Estimates, from a fitted model

# ML-estimated band gap [eV]; ML-estimated thermal conductivity κ [W/(cm K)]; ML-estimated average atomic volume [Å^3]; ML-estimated electronic dielectric constant; ML-estimated Debye temperature [K]
Cu$_{1.7}$Ag$_{0.02}$Zn$_{1.16}$Zr$_{0.99}$Se$_4$: 1.26 0.0132 21.7 8.7 227
Nd$_{0.02}$Pr$_{0.98}$MnO$_3$: 1.14 0.0322 12.03 5.6 437
Sr$_2$Mn$_{0.6}$Fe$_{0.4}$Si$_2$S$_6$O: 2.78 0.0126 22.3 4.35 305
Tl$_3$In$_4$Te$_8$Ag: 0.82 0.00378 32.2 12.4 146
Sc$_{0.6}$In$_{0.4}$PO$_2$F$_2$: 5.20 0.0223 15.79 2.47 275
Bi$_3$In$_2$Te$_7$I: 0.63 0.0051 33.9 18.4 147
Li2.1As0.2Se0.8: 2.84 0.0340 17.11 4.67 409
Nd3MoBSe9: 1.29 0.0084 24.2 8.1 209
ZrS$_{0.3}$O$_{0.7}$Se: 1.90 0.0300 18.93 7.8 298
BiCdSe$_2$Cl: 1.53 0.0062 26.0 9.1 174
Ba$_{0.5}$Ca$_{0.5}$Mn$_2$P$_2$: 0.71 0.0272 20.0 11.4 344
HgSbIO$_2$: 2.55 0.0086 21.9 5.9 157
As$_{0.07}$Ge$_{0.93}$: 0.64 0.086 22.2 17.3 332
Eu$_5$Ge$_3$S$_{12}$: 2.00 0.0152 23.8 5.9 251
MnCu$_2$Ge$_2$Se$_6$: 1.51 0.0125 23.1 8.9 214
Nd$_{0.4}$Er$_{0.6}$VO$_4$: 3.56 0.060 13.73 3.97 403